Surrogate-model predictions for possibly hypothetical materials.

ordered K0.5Na0.5S2 (I-42d), point defect F_i, Δμ at the growth limit of lowest defect ΔH_f; ML-r2SCAN+rVV10 with HSE06 band edges (remark: further charges may be stable); midgap formation energy: 0.73 eV
Sn3O5 (P2/m), point defect V_O, Δμ at the growth limit of lowest defect ΔH_f; ML-r2SCAN with HSE06 band edges (remark: further charges may be stable); midgap formation energy: 1.18 eV
AlInO3 (Pnma), point defect Na_i; an ML model of the study of a defect (r2SCAN, against HSE06's band edges, with one trapped carrier's self-interaction removed) (remark: further charges may be stable); defect formation energy (DFE) with E_F at the center of the band gap, under defect-favoring growth conditions: 4.19 eV
Ca4OS3 (Pmn21), S vacancy, in the growth that favours it most; ML-r2SCAN with HSE06 band edges (remark: further charges may be stable); midgap formation energy: -0.12 eV